Machine-learning estimates, not calculations

crystal & symmetry & system & theory & result \\
\hline
2H-MoS2 & P6_3/mmc, hexagonal & Hf–N defect pair (Hf_{Mo}–N_{i}) & ML-predicted hybrid DFT (HSE06) & binding energy (positive if they attract) (Hf_Mo(-2) + N_i(+1) → Hf_Mo–N_i(-1)) 1.43 eV \\
HfO2 & Pca21 & As on O's site next to Cu on Hf's site & estimated hybrid DFT (HSE06) & binding energy (positive if they attract) (As_O(-1) + Cu_Hf(-3) → As_O–Cu_Hf(-4)) 0.35 eV \\